Surrogate-model predictions

Task: estimate the ML-DFT (r2SCAN) result for S migration by the interstitial mechanism in HfSiO4 [I41/amd] (zircon-type, charge 0).
Answer: migration barrier 0.55 eV

Q: What does surrogate DFT (r2SCAN) give for the Te–vacancy pair moving on the O sublattice in trigonal SiO2 [P3221, no. 154] (α-quartz, charge state -2)?
A: The migration barrier is 4.93 eV.

Task: estimate the surrogate hybrid DFT (HSE06) result for the Be–vacancy pair moving on the Sn sublattice in tetragonal SnO2 [P42/mnm, no. 136] (rutile, charge state -6).
Answer: migration barrier 2.01 eV

Task: estimate the surrogate hybrid DFT (HSE06) result for Ta migration by the vacancy mechanism in SiC [P63mc] (4H, on C's site, paired with a vacancy of C, charge -1).
Answer: migration barrier 4.58 eV